Estimated by a model fitted to DFT

| Formula | Theory | Remark | Result |
|---|---|---|---|
| Fm-3m TiN(100) on Cmcm KCuO2(010) | ML-predicted r2SCAN+rVV10 | this method failed a lab check: work of separation | work of interfacial separation 0.26 J/m2 |
| Pm-3m ScAl3(110) on Fm-3m MgO(100) | ML-predicted r2SCAN+rVV10 | this method failed a lab check: work of separation | work of interfacial separation 0.97 J/m2 |
| P6/mmm SrAg5(0001) on P-4m2 AlGaAs2(100) [zincblende (110)] | ML-predicted r2SCAN+rVV10 | this method failed a lab check: work of separation | work of interfacial separation 1.33 J/m2 |
| interface between Cu(001) and LaPO<sub>4</sub>(010) (monazite type) | ML-predicted r2SCAN+rVV10 | this method failed a lab check: a work of adhesion's change between two substrates | work of separation (WoS) 0.67 J/m2 |
| interface between CuZn(110) and KMgF<sub>3</sub>(110) (cubic perovskite type) | ML-predicted r2SCAN+rVV10 | this method failed a lab check: a work of adhesion's change between two substrates | work of separation (WoS) 0.43 J/m2 |
| In(110) (I4/mmm) on a Rb<sub>2</sub>Te(111) (Fm-3m) substrate | ML-predicted r2SCAN+rVV10 | this method failed a lab check: work of separation | work of interfacial separation 0.34 J/m2 |
| ZrW<sub>2</sub>(110) (Fd-3m) on a Na(110) (Im-3m) substrate | ML-predicted r2SCAN+rVV10 | - | work of interfacial separation 1.52 J/m2 |
| Pnma NiGe(011) on P-3m1 NiTe2(0001) | ML-predicted r2SCAN+rVV10 | - | work of interfacial separation 0.95 J/m2 |
| TaNi<sub>3</sub>(010) (Pmmn) on a LaAsTe(101) (Pnma) substrate | ML-predicted r2SCAN+rVV10 | this method failed a lab check: work of separation | work of interfacial separation 2.3 J/m2 |
| SrAg<sub>5</sub>(0001) (P6/mmm) on a ZrTe<sub>3</sub>(001) (P2<sub>1</sub>/m) substrate | ML-predicted r2SCAN+rVV10 | - | work of interfacial separation 1.14 J/m2 |
| Fm-3m HoTe(100) on Ia-3 AgSbF6(100) | ML-predicted r2SCAN+rVV10 | this method failed a lab check: work of separation | work of interfacial separation 2.29 J/m2 |
| P4/nmm HfSiS(001) on Pnma Pt2Ge3(201) | ML-predicted r2SCAN+rVV10 | - | work of interfacial separation 0.61 J/m2 |
| LaH<sub>2</sub>(111) (Fm-3m) on a LiPd(10-11) (P-6m2) substrate | ML-predicted r2SCAN+rVV10 | - | work of interfacial separation 1.67 J/m2 |
| FeNi<sub>3</sub>(100) (Pm-3m) on a V<sub>3</sub>Sb(111) (Pm-3n) substrate | ML-predicted r2SCAN+rVV10 | - | work of interfacial separation 4.56 J/m2 |
| Cmcm YGe(111) on P63/mmc Tb(10-11) | ML-predicted r2SCAN+rVV10 | - | work of interfacial separation 2.06 J/m2 |
| YIr<sub>2</sub>(100) (Fd-3m) on a CdS(110) (F-43m) substrate | ML-predicted r2SCAN+rVV10 | this method failed a lab check: work of separation | work of interfacial separation 1.81 J/m2 |
| P4mm BaTiO3(100) on Fm-3m NaI(100) | ML-predicted r2SCAN+rVV10 | - | work of interfacial separation 0.43 J/m2 |
| NdPdBi(100) (F-43m) on an AgYTe<sub>2</sub>(100) (P-42<sub>1</sub>m) substrate | ML-predicted r2SCAN+rVV10 | - | work of interfacial separation 0.94 J/m2 |
| ZrIr<sub>3</sub>(111) (Pm-3m) on a NdPt<sub>2</sub>(111) (Fd-3m) substrate | ML-predicted r2SCAN+rVV10 | - | work of interfacial separation 4.07 J/m2 |
| Sn(110) (I4<sub>1</sub>/amd) on a MgPd(100) (Pm-3m) substrate | ML-predicted r2SCAN+rVV10 | - | work of interfacial separation 2.61 J/m2 |
| Nb<sub>3</sub>B<sub>2</sub>(111) (P4/mbm) on a CaO(100) (Fm-3m) substrate | ML-predicted r2SCAN+rVV10 | this method failed a lab check: work of separation | work of interfacial separation 1.19 J/m2 |
| Pt(110) (Fm-3m) on a Sr<sub>2</sub>TiO<sub>4</sub>(110) (I4/mmm) substrate | ML-predicted r2SCAN+rVV10 | this method failed a lab check: work of separation | work of interfacial separation 1.47 J/m2 |
| LaGa<sub>2</sub>(10-11) (P6/mmm) on a HfS<sub>3</sub>(001) (P2<sub>1</sub>/m) substrate | ML-predicted r2SCAN+rVV10 | this method failed a lab check: work of separation | work of interfacial separation 1.04 J/m2 |
| Ta(110) (Im-3m) on a ThRh<sub>3</sub>(110) (Pm-3m) substrate | ML-predicted r2SCAN+rVV10 | - | work of interfacial separation 5.32 J/m2 |
| Al<sub>2</sub>O<sub>3</sub>(11-23) (R-3c) on a CaSnO<sub>3</sub>(010) (Pnma) substrate | ML-predicted r2SCAN+rVV10 | - | work of interfacial separation 1.84 J/m2 |
| Na<sub>2</sub>O(111) (Fm-3m) on a RbLuO<sub>2</sub>(10-14) (R-3m) substrate | ML-predicted r2SCAN+rVV10 | - | work of interfacial separation 0.6 J/m2 |
| Pm-3n Nb3Ge(111) on P-62m CaAgP(0001) | ML-predicted r2SCAN+rVV10 | this method failed a lab check: work of separation | work of interfacial separation 1.53 J/m2 |
| P6/mmm NdGa2(0001) on I-42d AgAlTe2(101) | ML-predicted r2SCAN+rVV10 | this method failed a lab check: work of separation | work of interfacial separation 1.67 J/m2 |
| CaF<sub>2</sub>(110) (Fm-3m) on a Rh<sub>2</sub>O<sub>3</sub>(100) (Pbcn) substrate | ML-predicted r2SCAN+rVV10 | - | work of interfacial separation 1.19 J/m2 |
| NbP(103) (I4<sub>1</sub>md) on a CuSe<sub>2</sub>(001) (Pnnm) substrate | ML-predicted r2SCAN+rVV10 | - | work of interfacial separation 1.29 J/m2 |
| Lu(0001) (P6<sub>3</sub>/mmc) on a ThOTe(001) (P4/nmm) substrate | ML-predicted r2SCAN+rVV10 | this method failed a lab check: work of separation | work of interfacial separation 1.64 J/m2 |
| film of Ag2BaSnSe4(010) [I222] on GaAs(111)A [F-43m] | ML-predicted r2SCAN+rVV10 | - | work of interfacial separation 0.97 J/m2 |